## amorphous W85Si7N8
ML-r2SCAN results
remark: a learned potential made the glass; the modulus is about 15% above a fully relaxed glass's
modulus of elasticity in tension: 233 GPa

## amorphous Se70Ga24Si6 oxide
ML-r²SCAN+rVV10 results
remark: a learned potential made the glass
modulus of elasticity in tension: 42.5 GPa

## Mo67B29Y4 amorphous alloy
ML-r2SCAN results
remark: a learned potential made the glass; the modulus is about 15% above a fully relaxed glass's
modulus of elasticity in tension: 213 GPa

## a-HfO2-WO3-SiO2 (molar ratio 62:26:12)
ML-r²SCAN+rVV10 results
remark: a learned potential made the glass
modulus of elasticity in tension: 86 GPa

## a-Ta0.77Al0.23O1.62N0.43
ML-r²SCAN+rVV10 results
remark: a learned potential made the glass
modulus of elasticity in tension: 121 GPa

## amorphous Nb82Ti18 oxide
ML-r²SCAN+rVV10 results
remark: a learned potential made the glass
modulus of elasticity in tension: 73 GPa

## a-ZrO2-Y2O3-La2O3 (molar ratio 81:13.7:5.4)
ML-r²SCAN+rVV10 results
remark: a learned potential made the glass
modulus of elasticity in tension: 127 GPa

## Co51B29Hf20 amorphous alloy
ML-r2SCAN results
remark: a learned potential made the glass; the modulus is about 15% above a fully relaxed glass's
modulus of elasticity in tension: 190 GPa

## amorphous Hf70Ge30 oxynitride with 50% N
ML-r²SCAN+rVV10 results
remark: a learned potential made the glass
modulus of elasticity in tension: 147 GPa

## a-TeO2-Bi2O3-GeO2 (molar ratio 58.2:26.6:15.2)
ML-r²SCAN+rVV10 results
remark: a learned potential made the glass
modulus of elasticity in tension: 44.3 GPa

## Zr60Cu37B3 amorphous alloy
ML-r2SCAN results
remark: a learned potential made the glass; the modulus is about 15% above a fully relaxed glass's
modulus of elasticity in tension: 74 GPa

## amorphous C59B17H19N5 at 2.111 g/cm³
ML-r²SCAN+rVV10 results
remark: a learned potential made the glass
modulus of elasticity in tension: 208 GPa

## amorphous Co91Zr9
ML-r2SCAN results
remark: a learned potential made the glass; the modulus is about 15% above a fully relaxed glass's
modulus of elasticity in tension: 151 GPa

## Co81B15C4 amorphous alloy
ML-r2SCAN results
remark: a learned potential made the glass; the modulus is about 15% above a fully relaxed glass's
modulus of elasticity in tension: 171 GPa

## a-HfO2-TiO2-La2O3 (molar ratio 54.1:35.4:10.5)
ML-r²SCAN+rVV10 results
remark: a learned potential made the glass
modulus of elasticity in tension: 122 GPa

## Ta58Cu23Hf19 amorphous alloy
ML-r2SCAN results
remark: a learned potential made the glass; the modulus is about 15% above a fully relaxed glass's
modulus of elasticity in tension: 116 GPa